Estimated by a model fitted to DFT

| crystal | functional | separation work [J/m2] |
|---|---|---|
| R-3m Ca2Pt3O8(0001) on F-43m BP(111)B | ML-r²SCAN+rVV10 | 2.33 |
| Ti (0001) on top of LiZn (110) | ML-r²SCAN+rVV10 | 2.8 |
| LaCuOSe (100) on top of rhombohedral BaTiO3 (11-20) | ML-r²SCAN+rVV10 | 1.07 |
| SrSe (100) on top of rhombohedral GeTe (11-20) | ML-r²SCAN+rVV10 | 0.44 |